# Approximate values from a learned model (not simulated directly)

ML-DFT-HSE06 gives YScP2O8 (space group R3) a Δn of 0.028.
ML-r²SCAN+rVV10 predicts that KMnAlTe3 (space group Cm) has a Young's modulus (Y) of 26.8 GPa.
ML-r²SCAN shifted to the HSE06 gap predicts that OsMnRbO6 (space group P312) has a direct absorption edge (α = 1 μm⁻¹) of 1.70 eV.
ML-r²SCAN with HSE06 band edges predicts that an arsenic-on-aluminum antisite (As_Al) in In5Al3Rb9As11 (space group P-1) (in the growth that favours it most) (remark: further charges may be stable) has an E_f(q = +2, EF = E_VBM) of 0.44 eV.
ML-r²SCAN+rVV10 gives VNiNa2Se4 (space group P-42m) a compressional wave velocity of 2.90 km s⁻¹.
ML-DFT-r2SCAN gives Al3IrCa (space group I4mm) an imaginary part of the interband dielectric function at 1 eV of 38.7.
ML-DFT-r2SCAN gives In8CoHo2 (space group P4/mmm) a phonon free energy at 600 K of -222 meV/atom.
ML-DFT-HSE06 predicts that Ba4NiO5 (space group C2/m) has an average volume per atom of 18.7 Å³ per atom.